Estimated by a model fitted to DFT

| crystal | symmetry | case | functional | result |
|---|---|---|---|---|
| wurtzite GaN | P63mc | Al on Ga's site next to W on Ga's site | ML-HSE06 | binding energy E_b ((Al_Ga-W_Ga)•• from Al_Ga× + W_Ga••, isolated defects minus complex) -0.06 eV |
| zincblende AlAs | - | N–Si defect pair (Nᵢ–Si_As) | surrogate HSE06 | binding energy E_b ((Si_As-Nᵢ)× from Si_As′ + Nᵢ•, isolated defects minus complex) 1.11 eV |